Note: every value here is a machine-learned estimate of the named method's result; none was calculated or measured. Some random noise has been added.

The ML-predicted HSE06 number for the pair binding energy (energy of the isolated neutral defects minus that of the neutral pair) of ZnTe (F-43m) containing substitutional Cd on the Zn site and the La_Zn substitutional defect as nearest neighbours is 0.8 eV.
Here the relaxed interfacial work of separation for a layer of Au(111) on a substrate of RuO2(100) (rutile structure) with 8.2 atoms/nm² of O sandwiched between them (remark: this method has passed no lab check, and failed one on pairs that react) is given by ML-predicted r2SCAN+rVV10 as 1.5 J/m2.
If ML-predicted HSE06 is used for Ga occupying one Ti site and the C-on-O substitution side by side in SrTiO3, the resulting neutral binding energy (referenced to the two isolated neutral defects, positive if pairing is favoured) is about -0.4 eV.
When the Al3Sc(111)/anti-CdI2-type Ta2C(01-11) junction incorporating O at 2.9 atoms per nm² (remark: this method has passed no lab check, and failed one on pairs that react) is treated with ML-predicted r2SCAN+rVV10, the work of separation (relaxed separated slabs minus the joined interface, per unit area, with the impurity on its preferred side) is 2.2 J/m².
The entry for interstitial Au with the Y-on-Ge substitution as its nearest neighbour in germanium records the ML-predicted HSE06 defect binding energy (pair and separate parts all uncharged, positive means bound) as 2.6 eV.
For the pair dissociation energy (energy needed to split the neutral pair into isolated neutral defects) of the B_i defect next to an extra C atom between lattice sites in CdTe, ML-predicted HSE06 yields about 4.1 eV.
The table lists the ML-predicted HSE06 sequential binding energy (energy with which the preformed neutral cluster holds one further neutral interstitial) for one Li atom in an interstitial position trapped by a complex of one vacancy and three P on adjoining lattice sites in germanium as 2.6 eV.
